We used a machine-learned model to estimate what the named method would give for every value below; these are not calculations or measurements. Some random noise has been added.

The ML-r2SCAN prediction for the work of separation (relaxed separated slabs minus the joined interface, per unit area, with the impurity on its preferred side) of the W(110)-on-polar orthorhombic hafnia-structured HfO2(210) interface carrying Cl at 13.1 atoms per nm² (remark: not checked against measurements) is 0.4 J/m².
Checked the ML-r2SCAN dopant segregation energy for the Sc_i defect located at the Si(111)/HfGe boundary (remark: an idealized interface) and got -1.6 eV.
The relaxed work of separation obtained with ML-r²SCAN+rVV10 for the Mo(110)/W2C(111) stack with H at a dose of 6.1e14 cm^-2 between the layers (remark: this method has passed no lab check, and failed one on pairs that react) is 3.7 J/m².
The segregation energy (best interface site versus semiconductor bulk, negative values favour pile-up) for the Zn interstitial at the interface of Si(001) with an overlayer of Er5Si3 (Mn5Si3 type) (remark: an idealized interface), according to ML-r2SCAN, is about -2.32 eV.
